ML-r2SCAN predicts that AlBCu<sub>2</sub>S<sub>4</sub> (I-4, #82) has a Debye temperature of the mean phonon frequency of 565 K.